Rough figures, taken from calculations and perturbed at random.

For the binding energy (positive if they attract) (Ca_Zr(0) + Ge_Zr(0) → Ca_Zr–Ge_Zr(0)) for Ca on Zr's site next to Ge on Zr's site in monoclinic ZrO2 (P21/c) (remark: the host may rearrange around Ca_Zr–Ge_Zr(0); the host may rearrange around Ca_Zr(0)), the approximate PBE0 value is about 0.38 eV.
The entry for substitutional S on Ge or Si sites at the Si0.75Ge0.25/Si(001) interface (1.69×10¹⁴ per cm²) (remark: the alloy is an ordered stand-in) records the approximate hybrid DFT (HSE06) segregation energy (from the interior of Si0.75Ge0.25) as 0.04 eV.
For a system consisting of the interface between Ni2In and 6H-SiC(0001) (remark: this method failed its lab check), the approximate r2SCAN with HSE06 band edges electron barrier is 1.03 eV.
Entry for F on O's site next to Ga on Zr's site in monoclinic ZrO2 (P21/c): approximate hybrid DFT (HSE06) metastable transition level above valence band (0/-1) = about 5.19 eV.
For reference, the approximate hybrid DFT (HSE06) segregation energy (from the interior of Si0.75Ge0.25) for an interstitial Na atom at the Si0.75Ge0.25-on-Si(001) interface (1.69×10¹⁴ per cm²) (remark: the alloy is an ordered stand-in) is 0.03 eV.
Next is Fe on Ga's site next to Si on Ga's site in wurtzite GaN (P63mc), where approximate hybrid DFT (HSE06) puts the binding energy (positive if they attract) (between neutral defects) at 0.5 eV.
For diffusion of the Cu_Ta-V_Ta complex in Ta (tantalum) (Im-3m, no. 229, bcc), the activation energy of diffusion expected from approximate DFT (r2SCAN) is about 4.07 eV.
The binding energy (positive if they attract) (F_i(+1) + F_i(+1) → F_i–F_i(+2)) that approximate hybrid DFT (HSE06) assigns to interstitial F next to interstitial F in wurtzite GaN (P63mc) (remark: the host may rearrange around F_i–F_i(+2); a lower state of F_i–F_i(+2) may be missing; F_i can rearrange into a lower defect) is 3.57 eV.
In the case of Mn_Al or Mn_In at the In0.5Al0.5As/InP(001) interface (1.43×10¹⁴ per cm²), the segregation energy (from the interior of InP) from approximate DFT (r2SCAN) is -0.04 eV.
Question: For B_Ga or B_In at the In0.5Ga0.5As/InP(001) interface (1.43×10¹⁴ per cm²), what is the segregation energy (from the interior of In0.5Ga0.5As) in approximate DFT (r2SCAN)? Answer: about -0.16 eV.
Using approximate hybrid DFT (HSE06), we find that the transition level below conduction band (-1/-2) for N on As's site next to a vacancy of Ga in zinc-blende GaAs (F-43m) is 0.8 eV.
The approximate DFT (r2SCAN) partition energy (inside In0.25Ga0.75As less inside GaAs) for B_Ga or B_In at the In0.25Ga0.75As/GaAs(001) interface (1.56×10¹⁴ per cm²) is about -0.17 eV.
Approximate r2SCAN+rVV10 with HSE06 band edges | the Fm-3m CdO(100)/Pn-3m SiC2N4(100) interface | valence offset (film less substrate) | about -0.1 eV
Going by approximate r2SCAN (VASP, relaxed, k points: 4, spin orbit: False), the shift of the electron barrier for In_Si at the a-Ti0.50Si0.50/Si contact (plane 3, site 1, 4 Si neighbours, sample 3) should be about 0.3 eV.
